Approximate values: calculated results with some random noise added.

Within approximate r²SCAN, the migration barrier within the (0 0 1) plane for Nᵢ migration in tetragonal STO (I4/mcm, tetragonal, q = +3) comes to about 0.70 eV.
Note on Alᵢ migration in cubic carbon (Fd3̄m, diamond-cubic, q = +3): migration barrier for 3D percolation with approximate HSE06 is 2.13 eV.
Using approximate r²SCAN, we find that the migration barrier Em in the [0 0 1] direction for Fe migration by the interstitial mechanism in HfO2 (Pca21, polar orthorhombic, charge +3, unpaired electrons: 1) (remark: If the spin changes on the way, to 5 unpaired electrons, the barrier in r2SCAN could be as low as 2.20 eV; If the spin changes on the way, to 5 unpaired electrons, the barrier in HSE06 could be as low as 2.04 eV; If the spin changes on the way, to 3 unpaired electrons, the barrier in r2SCAN in the smaller cell could be as low as 2.30 eV) is about 2.95 eV.
Evaluating the migration barrier Em in the [0 0 1] direction for He migration by the interstitial mechanism in SiO2 (P3221, α-quartz, charge 0) with approximate r²SCAN gives 0.29 eV.
The table lists the approximate r²SCAN migration barrier Em in the [0 0 1] direction for Alᵢ migration in trigonal silica (P3₂21, α-quartz, q = +3) as 0.32 eV.
Approximate HSE06 | Auᵢ migration in rhombohedral aluminum oxide (R3̄c, corundum, q = +1) | migration barrier for 3D percolation | 1.46 eV
